Calculated results with some random noise added

According to approximate HSE06, Nb on Hf's site next to Sr on Hf's site in monoclinic HfO2 (space group P21/c) has an energy released by the reaction Nb_Hf(0) + Sr_Hf(-2) → Nb_Hf–Sr_Hf(-2) of -0.13 eV.
According to approximate HSE06, an extra, interstitial F atom beside F in place of one O atom in monoclinic ZrO2 (remark: F_O–F_i can rearrange into a lower defect; F_i can rearrange into a lower defect) has a charge-conserving binding energy for F_O(0) + F_i(-1) → F_O–F_i(-1) of 0.74 eV.
At the approximate HSE06 level, La on Hf's site next to Ta on Hf's site in Hf0.5Zr0.5O2 in hafnia's polar orthorhombic form, with Hf and Zr in alternate (001) planes shows a binding energy (positive if they attract) (La_Hf(-1) + Ta_Hf(-1) → La_Hf–Ta_Hf(-2)) of 0.19 eV.